crystal; symmetry; case; functional; remark; result
BaTiO3–PbTiO3 heterointerface, pseudomorphic on Sr0.5Ca0.5SnO3(001); -; -; an ML model of a dielectric-dependent hybrid with spin–orbit coupling; this method failed a lab check; CBO (PbTiO3 relative to BaTiO3) 0.09 eV
ZnGeSe2; P3m1; selenium-site bromine, under the most favorable growth conditions for the defect; ML-r2SCAN+rVV10 with HSE06 band edges; further charges may be stable; defect formation energy with EF halfway between the VBM and CBM 0.81 eV
tetragonal Si3Ge (110) [diamond structure (100)] on a cubic Si (100) substrate; -; -; ML-r2SCAN+rVV10 with HSE06 band edges; -; VBO (Si3Ge relative to Si) 0.12 eV
GdTa2GeIO7; R3m; -; ML-r²SCAN; -; r2SCAN electronic dielectric constant 5.35
Os solute in Au at 700 K; -; -; ML-r²SCAN; -; free energy of grain boundary segregation -0.10 eV
Zn (0001) on top of MgB2 (10−11); -; -; ML-r2SCAN+rVV10; this method failed a lab check; ideal work of separation (W_sep) 1.71 J/m^2
Cs2ZrI4Cl2; C2/m; -; ML-r2SCAN+rVV10; -; hole effective mass 1.04 m_e
Si (111)/ErPt2 interface; -; -; ML-r2SCAN with HSE06 band edges; "this method failed a lab check; 4f levels left out"; Schottky barrier Φn 0.60 eV
bilayer of Mn2PS2; -; -; ML-r2SCAN+rVV10; this method failed a lab check; interfacial work of separation 0.386 J/m^2
amorphous Hf0.9Ti0.1O1.45P0.36 on GaN; -; -; ML-r2SCAN with hybrid band edges; "a learned potential made the glass; this method failed a lab check"; CBO (Hf0.9Ti0.1O1.45P0.36 relative to GaN) 1.17 eV
Ti15Sn8GeO48; C2; -; ML-r²SCAN; -; ε∞ 5.47
glassy germanium-arsenic-selenium-sulfur (8 at.% Ge, 30 at.% As, 14 at.% Se and 48 at.% S); -; -; an ML model of a learned potential; -; dens. 3.15 g/cm3
glassy gallium-silicon-sulfur (9 at.% Ga, 12 at.% Si and 79 at.% S); -; -; ML-HSE06; a learned potential made the glass; estimated Eg (without band tails) 2.83 eV
C16H19IO3S; P-1; -; ML-r2SCAN+U; -; conduction-band effective mass 7.6 m_e
orthorhombic Ta5B6 (010) contact to cubic MgO (100); -; -; ML-r2SCAN+rVV10 with HSE06 band edges; this method failed a lab check; Schottky barrier Φn 2.91 eV
glassy SiC:H (39 at.% Si, 54 at.% C and 7 at.% H, 2.629 g/cc); -; -; ML-r2SCAN+rVV10; a learned potential made the glass; formation energy per atom 0.26 eV per atom